amorphous Mo0.69Sr0.31
functional: ML-r2SCAN
remark: a learned potential made the glass
formation energy: 0.42 eV/atom

amorphous Fe0.67Si0.17B0.16
functional: ML-r2SCAN
remark: a learned potential made the glass
formation energy: -0.05 eV/atom

amorphous Se0.76S0.17Ga0.07
functional: ML-r2SCAN+rVV10
remark: a learned potential made the glass
formation energy: -0.01 eV/atom

amorphous Ge63Mo37 oxide
functional: ML-r2SCAN+rVV10
remark: a learned potential made the glass
formation energy: -1.94 eV/atom

amorphous Ag0.42S0.34Ge0.24
functional: ML-r2SCAN+rVV10
remark: a learned potential made the glass
formation energy: -0.04 eV/atom

amorphous Y0.63Hf0.37Ox
functional: ML-r2SCAN+rVV10
remark: a learned potential made the glass
formation energy: -3.77 eV/atom

amorphous P0.54As0.24In0.22
functional: ML-r2SCAN+rVV10
remark: a learned potential made the glass
formation energy: -0.29 eV/atom

amorphous C0.52Si0.31H0.1P0.07 (mass density 2.289 g cm⁻³)
functional: ML-r2SCAN+rVV10
remark: a learned potential made the glass
formation energy: 0.30 eV/atom

amorphous Ta0.77Sn0.23Ox
functional: ML-r2SCAN+rVV10
remark: a learned potential made the glass
formation energy: -2.77 eV/atom

amorphous Al0.5Zr0.24Hf0.18Si0.08Ox
functional: ML-r2SCAN+rVV10
remark: a learned potential made the glass
formation energy: -3.41 eV/atom

amorphous La0.58Al0.29Ba0.13Ox
functional: ML-r2SCAN+rVV10
remark: a learned potential made the glass
formation energy: -3.50 eV/atom

amorphous Ge0.65Te0.35
functional: ML-r2SCAN+rVV10
remark: a learned potential made the glass
formation energy: 0.12 eV/atom

amorphous Si0.5H0.24N0.2O0.06 (mass density 1.372 g cm⁻³)
functional: ML-r2SCAN+rVV10
remark: a learned potential made the glass
formation energy: -0.39 eV/atom

amorphous Ga0.34H0.33C0.33 (mass density 2.136 g cm⁻³)
functional: ML-r2SCAN+rVV10
remark: a learned potential made the glass
formation energy: 0.13 eV/atom

amorphous indium gallium tin oxide (Ga/(In+Ga+Sn) = 0.38, Sn/(In+Ga+Sn) = 0.07)
functional: ML-r2SCAN+rVV10
remark: a learned potential made the glass
formation energy: -1.86 eV/atom

amorphous Si0.53Ge0.43W0.04
functional: ML-r2SCAN
remark: a learned potential made the glass
formation energy: 0.25 eV/atom